Approximate values from a learned model:

| Formula | Symmetry | Theory | DOS at the Fermi level [per eV per atom] |
|---|---|---|---|
| Li2Eu5O8 | C2/m | ML-r2SCAN | 0.9 |
| monoclinic Cu2Ti3NbN6 (copper titanium niobium nitride) | C2/m | ML-r2SCAN | 0.29 |